- KNbO3/Ba0.5Pb0.5SnO3 heterojunction, strained to KTa0.5Nb0.5O3 (001): an ML model of a dielectric-dependent hybrid+SOC (remark: this method failed a lab check) conduction-band offset (second layer minus the first layer) 0.4 eV
- AgNbO3/LaAl0.75Lu0.25O3 on KNbO3(001): an ML model of a dielectric-dependent hybrid+SOC (remark: this method failed a lab check) conduction-band offset (second layer minus the first layer) 3.3 eV
- β-Al0.25Ga1.75O3/β-Al0.25In0.5Ga1.25O3 on β-Al1.5In0.25Ga0.25O3(010): an ML model of a dielectric-dependent hybrid+SOC (remark: this method failed a lab check) conduction-band offset (second layer minus the first layer) -0.6 eV
- β-Al1.5Ga0.5O3/β-Al0.75Ga1.25O3 on β-Al0.25In0.25Sc1.5O3(−201): an ML model of a dielectric-dependent hybrid+SOC (remark: this method failed a lab check) conduction-band offset (second layer minus the first layer) -0.6 eV
- LaGa0.5Sc0.5O3/NaTaO3 heterojunction, strained to PbSn0.5Ti0.5O3 (001): an ML model of a dielectric-dependent hybrid+SOC (remark: this method failed a lab check) conduction-band offset (second layer minus the first layer) -2.5 eV
- KTaO3/PbZrO3 heterojunction, strained to PbZr0.5Ti0.5O3 (001): an ML model of a dielectric-dependent hybrid+SOC (remark: this method failed a lab check) conduction-band offset (second layer minus the first layer) 0.6 eV
- Sr0.5Pb0.5Sn0.75Ti0.25O3/KNbO3 on Ba0.5Sr0.5ZrO3(001): an ML model of a dielectric-dependent hybrid+SOC (remark: this method failed a lab check) conduction-band offset (second layer minus the first layer) -1.4 eV
- SrSnO3/LaScO3 heterojunction, strained to BaSnO3 (001): an ML model of a dielectric-dependent hybrid+SOC (remark: this method failed a lab check) conduction-band offset (second layer minus the first layer) 2.6 eV
- K0.5Na0.5TaO3/SrZr0.75Hf0.25O3 heterojunction, strained to KTa0.75Sb0.25O3 (001): an ML model of a dielectric-dependent hybrid+SOC (remark: this method failed a lab check) conduction-band offset (second layer minus the first layer) 1.9 eV
- SrZr0.25Sn0.75O3/PbSnO3 heterojunction, strained to SrHfO3 (001): an ML model of a dielectric-dependent hybrid+SOC (remark: this method failed a lab check) conduction-band offset (second layer minus the first layer) -1.1 eV
- Ba0.5Sr0.5ZrO3/SrZrO3 heterojunction, strained to LaScO3 (001): an ML model of a dielectric-dependent hybrid+SOC (remark: this method failed a lab check) conduction-band offset (second layer minus the first layer) 0.3 eV
- SrZr0.75Hf0.25O3/Ba0.5Sr0.5HfO3 on BaZr0.25Sn0.75O3(001): an ML model of a dielectric-dependent hybrid+SOC (remark: this method failed a lab check) conduction-band offset (second layer minus the first layer) 0.1 eV